Surrogate-model predictions

Q: What does surrogate r2SCAN+rVV10 give for P63/mmc Ti2GaN(0001) on Fm-3m CaF2(111) (remark: this method failed a lab check: work of separation)?
A: The W_sep is 0.81 J m-2.

Q: What does surrogate r2SCAN+rVV10 give for Pm-3m TiRu(111) on I4/mmm NbGa3(112)?
A: The W_sep is 3.94 J m-2.

Q: What does surrogate r2SCAN+rVV10 give for hexagonal dysprosium(0001) deposited on tetragonal lithium cyanamide (101) (remark: this method failed a lab check: work of separation)?
A: The W_sep is 0.84 J m-2.

Q: What does surrogate r2SCAN+rVV10 give for I41/amd Sn(110) on Fm-3m LaSb(100)?
A: The W_sep is 0.99 J m-2.

Task: estimate the surrogate r2SCAN+rVV10 result for cubic potassium zinc fluoride (110) deposited on tetragonal AgIn5Se8(001).
Answer: W_sep 0.28 J m-2

Q: What does surrogate r2SCAN+rVV10 give for cubic LaPd3(100) deposited on cubic iridium triphosphide (100) (remark: this method failed a lab check: work of separation)?
A: The W_sep is 2.78 J m-2.

Q: What does surrogate r2SCAN+rVV10 give for R-3m KNdTe2(10-14) on P-3m1 La2O3(0001)?
A: The W_sep is 0.77 J m-2.

Q: What does surrogate r2SCAN+rVV10 give for Fm-3m VN(100) on Fdd2 PtF4(100) (remark: this method failed a lab check: work of separation)?
A: The W_sep is 2.66 J m-2.